Mo<sub>8</sub>P<sub>5</sub>/O-terminated diamond(100) stack | ML-r2SCAN with HSE06 band edges (remark: this method failed a lab check) | Φ<sub>Bn</sub> 3.08 eV
antiperovskite Sr<sub>3</sub>BiN(110)/rhombohedral LaAlO<sub>3</sub>(11-20) junction | ML-r2SCAN+rVV10 (remark: this method failed a lab check) | work of separation W<sub>sep</sub> 0.72 J/m^2
Pt8Cu2B in Cmmm, (010) surface | ML-RPBE | nitrogen adsorption energy calculated with the RPBE functional 0.50 eV
Au(001)/Nb<sub>2</sub>C(0001) (anti-CdI2 structure) | ML-r2SCAN+rVV10 (remark: this method failed a lab check) | work of separation W<sub>sep</sub> 4.20 J/m^2
AlPSb (Sb content 31.25%)/In<sub>0.125</sub>Ga<sub>0.875</sub>As<sub>0.8125</sub>P<sub>0.1875</sub> heterostructure, strained to GaAs (110) | ML-HSE06 + spin-orbit coupling (remark: this method failed a lab check) | conduction band offset ΔE<sub>c</sub> (positive if lower in AlP<sub>0.6875</sub>Sb<sub>0.3125</sub>) 0.08 eV
amorphous Zr58Al25Si17 oxide | ML-r2SCAN+rVV10 (remark: a learned potential made the glass) | Young's modulus (Y) 127 GPa
2L-LuI(OH)<sub>2</sub> | ML-r2SCAN+rVV10 (remark: this method failed a lab check) | ideal work of separation 0.650 J/m^2
monoclinic CoGe<sub>2</sub>Sc<sub>2</sub> in C2/m, monoclinic | ML-r²SCAN | formation enthalpy -0.75 eV/atom
SrAs in P-6m2 | ML-r2SCAN+rVV10 | formation enthalpy -1.25 eV/atom
Au(111)/Zr-terminated CaZrO<sub>3</sub>(010) (orthorhombic perovskite structure) | ML-r2SCAN+rVV10 with HSE06 band edges | Φ<sub>Bn</sub> 2.96 eV
non-crystalline 37Ta<sub>2</sub>O<sub>5</sub>–31.1Nb<sub>2</sub>O<sub>5</sub>–31.9TeO<sub>2</sub> (mol%) | ML-r2SCAN with HSE06's shift (remark: a learned potential made the glass; this method failed a lab check) | estimated Tauc optical gap 4.09 eV
orthorhombic Hf<sub>3</sub>P<sub>2</sub>Se<sub>2</sub>(221) surface in Cmmm, orthorhombic | ML-RPBE | nitrogen adsorption energy calculated with the RPBE functional -0.01 eV
monoclinic CdF<sub>4</sub>Pb<sub>3</sub>Te<sub>2</sub> in C2, monoclinic | ML-r2SCAN+rVV10 | compression modulus 47.3 GPa
non-crystalline Ga<sub>11</sub>As<sub>13</sub>Se<sub>76</sub> | ML-r2SCAN+D3 (remark: a learned potential made the glass) | estimated band gap (tail states excluded) 1.41 eV
monoclinic H<sub>4</sub>NO<sub>8</sub>S<sub>2</sub>Tm in P2<sub>1</sub>/m, monoclinic | ML-HSE | high-frequency dielectric constant 2.56
cubic F<sub>3</sub>LiZn in Pm-3m, cubic | ML-r²SCAN | high-frequency dielectric constant 2.27
monoclinic CaLaMgNbO<sub>6</sub> in Cm, monoclinic, Ca hopping between interstitial positions, ion charge: 2, path: the easiest | ML-HSE06 on a learned potential's paths | migration energy ΔE<sub>m</sub> 0.54 eV
orthorhombic Rh<sub>2</sub>SnTa<sub>6</sub>(100) surface in Immm, orthorhombic | ML-r²SCAN | work function 4.19 eV
CaAg/N-terminated diamond(110) stack | ML-r2SCAN with HSE06 band edges (remark: this method failed a lab check) | Φ<sub>Bn</sub> 2.12 eV
Nb(110)/C(111) (diamond structure) | ML-r2SCAN+rVV10 with HSE06 band edges | Φ<sub>Bn</sub> 4.03 eV
monoclinic BiCuGe<sub>2</sub>S<sub>6</sub>(11-1) surface in C2/c, monoclinic | ML-r2SCAN+rVV10 | VBM depth below vacuum 5.60 eV
rhombohedral CaGa<sub>2</sub>O<sub>7</sub>P<sub>2</sub> in R32, rhombohedral | ML-r²SCAN (remark: without LO-TO splitting) | ω<sub>max</sub>(Γ) 1125 cm-1
cubic YMg(110)/tetragonal Zn<sub>3</sub>P<sub>2</sub>(001) contact | ML-r2SCAN+rVV10 with HSE06 band edges (remark: this method failed a lab check) | Φ<sub>Bn</sub> 0.69 eV
tetragonal CIr<sub>4</sub>Ti<sub>3</sub> in P4/mmm, tetragonal | ML-r2SCAN, quasi-harmonic to first order | average linear CTE at 300 K (r2SCAN) 7.2 ppm/°C
monoclinic Ga<sub>8</sub>Ge<sub>7</sub>HfO<sub>28</sub> in Cc, monoclinic | ML-r²SCAN | effective hole mass 8.6 m0
Mg5Li2Te4 in I41/amd, (101) surface | ML-r2SCAN+rVV10 | γ<sub>surf</sub> 0.44 J/m^2
GaPO4 in P-42c, (001) surface, from the bulk band edges | ML-r2SCAN+rVV10 | VBM depth below vacuum 8.97 eV
orthorhombic BNbNi(101) surface in Pnma, orthorhombic | ML-RPBE | oxygen adsorption energy calculated with the RPBE functional -1.84 eV
Sr2BeUO6 in P21/c | ML-GGA-PBEsol | shear modulus 50 GPa
1T-TaS<sub>2</sub> contact to ML phosphorene | ML-r2SCAN+rVV10 with HSE06 band edges (remark: this method failed a lab check) | Φ<sub>Bn</sub> 1.18 eV
cubic CoHfSb in F-43m, cubic, Te on the Sb site, at the chemical potential limit most favorable to the defect | ML-r2SCAN with HSE06 band edges (remark: further charges may be stable) | formation energy for E<sub>F</sub> in the middle of the band gap -0.06 eV
Gd2TiAs5O17 in P321 | ML-r²SCAN | conduction-band effective mass 1.35 m0